Predictions of a model fitted to DFT for known or invented materials (not calculations)

Pd3Sr on top of a-HfSiO4; ML-r2SCAN (remark: a learned potential made the glass); rigid work of separation: 1.50 J m⁻²
W3Mg on amorphous Al2O3; ML-r2SCAN (remark: a learned potential made the glass); rigid work of separation: 2.00 J m⁻²
Ta3Si on top of a-HfO2, with 2 interfacial O atoms per nm²; ML-r2SCAN (remark: a learned potential made the glass); rigid work of separation: 3.23 J m⁻²
crystalline AlTa on top of a-ZrO2, with 4.5 interfacial O atoms per nm²; ML-r2SCAN (remark: a learned potential made the glass); rigid work of separation: 3.14 J m⁻²
TiTa on top of a-HfO2; ML-r2SCAN (remark: a learned potential made the glass); rigid work of separation: 3.84 J m⁻²
largely disordered Cr3W on top of a-HfO2, with 2 interfacial O atoms per nm²; ML-r2SCAN (remark: a learned potential made the glass); rigid work of separation: 3.12 J m⁻²
Zr3Sc on top of a-Al2O3; ML-r2SCAN (remark: a learned potential made the glass); rigid work of separation: 3.93 J m⁻²
Zr3Ta on amorphous SiO2; ML-r2SCAN (remark: a learned potential made the glass); rigid work of separation: 3.16 J m⁻²
Sr on amorphous Al2O3; ML-r2SCAN (remark: a learned potential made the glass); rigid work of separation: 2.55 J m⁻²
Cu3W on top of a-Al2O3; ML-r2SCAN (remark: a learned potential made the glass); rigid work of separation: 1.17 J m⁻²
largely disordered HfPt on top of a-ZrO2; ML-r2SCAN (remark: a learned potential made the glass); rigid work of separation: 4.46 J m⁻²
Ta3Pb on amorphous ZrO2; ML-r2SCAN (remark: a learned potential made the glass); rigid work of separation: 1.05 J m⁻²
crystalline Ir3Ta on amorphous SiO2; ML-r2SCAN (remark: a learned potential made the glass); rigid work of separation: 1.63 J m⁻²
crystalline Y on top of a-ZrO2; ML-r2SCAN (remark: a learned potential made the glass); rigid work of separation: 5.00 J m⁻²
crystalline Os3Fe on top of a-ZrO2; ML-r2SCAN (remark: a learned potential made the glass); rigid work of separation: 1.92 J m⁻²
crystalline Ni3Ti on amorphous Al2O3 with 7 O/nm² between them; ML-r2SCAN (remark: a learned potential made the glass); rigid work of separation: 3.08 J m⁻²